Machine-learning estimates for possibly hypothetical materials (not first-principles results).

Zn₀.₃₇₅Cd₀.₆₂₅Se–In₀.₇₅Al₀.₂₅As₀.₉₃₇₅P₀.₀₆₂₅ heterointerface, (001) orientation, at the in-plane lattice constant of InP
functional: ML-HSE06+SOC
remark: this method failed a lab check
Ec(second layer) - Ec(first layer): 0.06 eV

PdTe₂/1L-ZrS₂ junction
functional: ML-r²SCAN+rVV10
unrelaxed work of adhesion: 0.26 J m-2

Mn5CuGa4 in R-3m
functional: ML-r2SCAN
formation enthalpy: -0.17 eV per atom

HfAl₃/AlGaSb₂(001)
functional: ML-r2SCAN
interface energy E_int: 1.11 J m-2

Ni₃Bi(202̄1) surface in P6̄m2
functional: ML-RPBE
DFT-RPBE adsorption energy E_ads of S: -1.37 eV

Ca₂Si₂PtI₃Br in Pc
functional: ML-HSE06
predicted VBM–CBM gap: 1.26 eV

YIrBi₂ in I4/mmm
functional: ML-r²SCAN+rVV10
predicted VBM–CBM gap: 0.00 eV

Mg₂Tl₂NiF₈ in P2/c
functional: ML-r²SCAN+U
hole effective mass: 3.5 m₀

Cs3RbMn2Cl12 in Fm-3m
functional: ML-HSE06
high-frequency dielectric constant ε∞: 3.28

amorphous Sr41Sb21Ta19Al19 oxide
functional: ML-r2SCAN
remark: a learned potential made the glass
predicted E_gap (incl. tail states): 3.78 eV

Cu(001) on Hf-ended SrHfO3(101) (orthorhombic perovskite structure)
functional: ML-r²SCAN+rVV10
remark: this method failed a lab check
ideal work of separation (W_sep): 1.38 J m-2

BaLi2GeS4 in P3121, Sc on Ba's site, in the growth that favours it most
functional: ML-r²SCAN with HSE06 band edges
remark: further charges may be stable
energy of defect formation with the Fermi level at the gap centre: 1.55 eV

La₂Y₂Te₅Se in C2
functional: ML-r²SCAN+rVV10
formation enthalpy: -1.84 eV per atom

Sn₂IrO in Cmmm
functional: ML-r2SCAN
room-temperature resistivity: 25.6 uOhm cm

dicesium oxide in Fm3̄m
functional: ML-r²SCAN+rVV10
remark: without LO-TO splitting
top zone-centre optical mode: 194 1/cm

HfAlIn in I4mm
functional: ML-r2SCAN
plasma frequency: 3.96 eV

lanthanum copper oxysulfide(100) surface in P4/nmm, from the bulk band edges
functional: ML-HSE06
ionization potential (IP): 4.28 eV

Sc3ZnAgPt in Pmm2
functional: ML-r2SCAN
modulus of rigidity: 39.0 GPa

Mg2ZnSe2S in Cmc21, (100) surface
functional: ML-r²SCAN+rVV10
ionization potential (IP): 6.63 eV

stannous telluride in Pnma, F-on-Te substitution, under the most favorable growth conditions for the defect
functional: ML-r²SCAN+rVV10 with HSE06 band edges
remark: further charges may be stable
energy of defect formation with the Fermi level at the gap centre: 1.06 eV

Pt₃Ca₃Tl₂(001) surface in Pmmm
functional: ML-r2SCAN
adsorption energy of CO calculated with the r²SCAN functional: -1.20 eV

CaNi₄AsP₂ in P4/mmm
functional: ML-r²SCAN+D4
predicted VBM–CBM gap: 0.00 eV

K₂Y₂US₆ in C2/m
functional: ML-r²SCAN+rVV10
me*: 10.1 m₀

CaScAlTiO6 in Pna21
functional: ML-r2SCAN
mean κ_lat at 300 K with no phonon–isotope scattering (r2SCAN phonon BTE): 4.7 W/(m·K)